Surrogate-model predictions

{"compound": "wurtzite AlN", "space_group": "P63mc", "system": "Br on N's site next to Mo on Al's site", "method": "ML-DFT-HSE06", "pairing energy (neutral pair from neutral constituents, isolated defects minus complex) [eV]": 2.02}
{"compound": "ZnTe", "space_group": "F-43m", "system": "Mo on Zn's site next to Nb on Zn's site", "method": "estimated DFT-HSE06", "pairing energy (Mo_Zn^0 + Nb_Zn^- ⇌ (Mo_Zn–Nb_Zn)^-, isolated defects minus complex) [eV]": 0.3}
{"compound": "monoclinic HfO2", "space_group": "P21/c", "system": "Nb on Hf's site next to Nb on Hf's site", "method": "ML-estimated DFT-HSE06", "pairing energy (Nb_Hf^+ + Nb_Hf^+ ⇌ (Nb_Hf–Nb_Hf)^2+, isolated defects minus complex) [eV]": -0.13}
{"compound": "2H-WS2", "system": "Ge_W-Cu_i pair", "method": "ML-estimated DFT-HSE06", "pairing energy (Ge_W^- + Cu_i^+ ⇌ (Ge_W–Cu_i)^0, isolated defects minus complex) [eV]": 0.78}
{"compound": "zinc-blende InP", "space_group": "F-43m", "system": "Cu on In's site next to interstitial O", "method": "ML-DFT-HSE06", "pairing energy (Cu_In^- + O_i^0 ⇌ (Cu_In–O_i)^-, isolated defects minus complex) [eV]": 0.29}
{"compound": "zinc-blende GaAs", "space_group": "F-43m", "system": "As_Ga-K_i pair", "method": "ML-estimated DFT-HSE06", "pairing energy (As_Ga^2+ + K_i^+ ⇌ (As_Ga–K_i)^3+, isolated defects minus complex) [eV]": -0.63}
{"compound": "m-ZrO2", "system": "B_Zr-Be_i pair", "method": "surrogate DFT-HSE06", "pairing energy (neutral pair from neutral constituents, isolated defects minus complex) [eV]": 5.06}
{"compound": "wurtzite GaN", "system": "In_Ga-Ti_Ga pair", "method": "surrogate DFT-HSE06", "pairing energy (n-type limit, EF = Ec, isolated defects minus complex) [eV]": 0.05}
{"compound": "α-Al2O3", "space_group": "R-3c", "system": "La on Al's site next to W on Al's site", "method": "estimated DFT-HSE06", "pairing energy (La_Al^0 + W_Al^0 ⇌ (La_Al–W_Al)^0, isolated defects minus complex) [eV]": 0.29}
{"compound": "bixbyite Y2O3", "system": "Ga_O-I_O pair", "method": "ML-predicted DFT-HSE06", "pairing energy (neutral pair from neutral constituents, isolated defects minus complex) [eV]": 2.54}
{"compound": "4H-SiC", "space_group": "P63mc", "system": "Mg_Si-Ta_Si pair", "method": "ML-DFT-HSE06", "pairing energy (n-type limit, EF = Ec, isolated defects minus complex) [eV]": 0.17}
{"compound": "ZrSiO4", "space_group": "I41/amd", "system": "Ga_Zr-Be_i pair", "method": "ML-DFT-HSE06", "pairing energy (Ga_Zr^- + Be_i^0 ⇌ (Ga_Zr–Be_i)^-, isolated defects minus complex) [eV]": 1.41}
{"compound": "bixbyite In2O3", "space_group": "Ia-3", "system": "As on In's site next to As on O's site", "method": "ML-DFT-HSE06", "pairing energy (As_In^2+ + As_O^3+ ⇌ (As_In–As_O)^5+, isolated defects minus complex) [eV]": -0.28}
{"compound": "zinc-blende ZnSe", "space_group": "F-43m", "system": "Si on Se's site next to interstitial F", "method": "surrogate DFT-HSE06", "pairing energy (Si_Se^2- + F_i^- ⇌ (Si_Se–F_i)^3-, isolated defects minus complex) [eV]": -0.7}
{"compound": "cubic CeO2", "system": "Cu on Ce's site next to interstitial Fe", "method": "ML-predicted DFT-HSE06", "pairing energy (Cu_Ce^2- + Fe_i^3+ ⇌ (Cu_Ce–Fe_i)^+, isolated defects minus complex) [eV]": 2.49}
{"compound": "zinc-blende Si0.5Ge0.5", "system": "Bi_Si-Nb_Ge pair, ordered arrangement of the alloy atoms", "method": "ML-DFT-HSE06", "pairing energy (Bi_Si^+ + Nb_Ge^0 ⇌ (Bi_Si–Nb_Ge)^+, isolated defects minus complex) [eV]": 0.49}
{"compound": "α-quartz GeO2", "system": "Mg_Ge-P_Ge pair", "method": "ML-predicted DFT-HSE06", "pairing energy (Mg_Ge^- + P_Ge^+ ⇌ (Mg_Ge–P_Ge)^0, isolated defects minus complex) [eV]": 1.45}
{"compound": "Cu2O", "space_group": "Pn-3m", "system": "As on O's site next to C on O's site", "method": "surrogate DFT-HSE06", "pairing energy (n-type limit, EF = Ec, isolated defects minus complex) [eV]": -0.2}
{"compound": "monoclinic Ga2O3", "system": "Zr_Ga-Li_i pair", "method": "surrogate DFT-HSE06", "pairing energy (Zr_Ga^+ + Li_i^+ ⇌ (Zr_Ga–Li_i)^2+, isolated defects minus complex) [eV]": -0.39}
{"compound": "ordered Hf0.5Zr0.5O2", "space_group": "Pc", "system": "Ti_Hf-Be_i pair, ordered arrangement of the alloy atoms", "method": "surrogate DFT-HSE06", "pairing energy (Fermi level at the host's own trapped hole's level, isolated defects minus complex) [eV]": 0.28}
{"compound": "hexagonal La2O3", "system": "As_La-Zr_La pair", "method": "ML-estimated DFT-HSE06", "pairing energy (As_La^4- + Zr_La^+ ⇌ (As_La–Zr_La)^3-, isolated defects minus complex) [eV]": 0.89}
{"compound": "InGaZnO4", "space_group": "P2/m", "system": "As_Zn-O_i pair, ordered arrangement of the alloy atoms", "method": "ML-predicted DFT-HSE06", "pairing energy (p-type limit, EF = Ev, isolated defects minus complex) [eV]": -0.63}
{"compound": "β-Si3N4", "system": "C_Si-Li_Si pair", "method": "surrogate DFT-HSE06", "pairing energy (C_Si^0 + Li_Si^3- ⇌ (C_Si–Li_Si)^3-, isolated defects minus complex) [eV]": 0.77}
{"compound": "diamond cubic Si", "system": "F_Si-In_Si pair", "method": "estimated DFT-HSE06", "pairing energy (neutral pair from neutral constituents, isolated defects minus complex) [eV]": 2.55}